Estimates, from a fitted model

For each compound: ML-estimated bulk modulus [GPa]; ML-estimated formation enthalpy [eV per atom]; ML-estimated Debye temperature θ_D [K]; ML-estimated atomic volume [Å³]
Mo₃OZn₂ (P4₁32, #213) = 220 -0.47 336 13.37
MoSn2Ni = 118 -0.15 287 18.35
C₄CsEuRu₄ = 83 -0.01 253 17.26
KRu₄Sn₁₂ = 92 -0.22 242 22.4
Cd₅Dy₄PtSm₂ = 65 -0.53 201 25.6
LaRu₃.₈₄Pt₀.₁₆P₁₂ = 175 -0.69 563 15.41
Co₂.₈₂Cu₀.₁₈O₄ = 204 -1.29 504 9.38
Al₁.₀₀₂Fe₀.₀₀₂₈HMn₀.₀₀₀₂O₂ = 151 -2.60 988 7.23
Co₄O₉P₂ (P3̄c1, #165) = 106 -1.95 480 11.20
C0.15Si0.85O2 = 47.9 -2.87 551 12.81
Fe₂K₆O₅ = 38.9 -1.56 280 19.74
Br₄Pd = 14.6 -0.26 130 28.5